Machine-learning estimates, not calculations

zinc blende boron monoarsenide, diffusion of B-site Cu via B vacancies, 1+ charge state by ML-HSE -> migration barrier 3.1 eV
ordered ferroelectric Hf0.5Zr0.5O2, diffusion of interstitial Mn, 2+ charge state by ML-estimated r²SCAN -> migration barrier 2.36 eV
theta-aluminium oxide, nearest-neighbor Zn(Al)–Cl(i) pair by ML-HSE -> association energy (> 0 is attractive) for Zn(Al)^-1 + Cl(i)^0 -> (Zn(Al)-Cl(i))^-1 0.43 eV
3C-SiC (F-43m), F on C's site next to S on C's site by ML-HSE -> association energy (> 0 is attractive) for F(C)^+1 + S(C)^+2 -> (F(C)-S(C))^+3 0.03 eV
Si2N2O (disilicon dinitride oxide) (Cmc21), nearest-neighbor Be(Si)–Sb(Si) pair by surrogate HSE -> association energy (> 0 is attractive) for Fermi energy at mid-gap 1.8 eV
m-hafnium dioxide, nearest-neighbor Cu(Hf)–V(O) pair by ML-estimated HSE -> association energy (> 0 is attractive) for Cu(Hf)^-3 + V(O)^+2 -> (Cu(Hf)-V(O))^-1 2.92 eV
α-quartz silicon(IV) oxide (P3221), nearest-neighbor Al(Si)–Be(Si) pair by estimated HSE (remark: shallow levels aren't counted) -> charge-state transition level (0/+1) referenced to the VBM 0.42 eV
Si (Fd-3m), Bi migration by the vacancy mechanism, diamond-cubic, on Si's site, paired with a vacancy of Si, charge -2 by estimated r²SCAN -> migration barrier 1.82 eV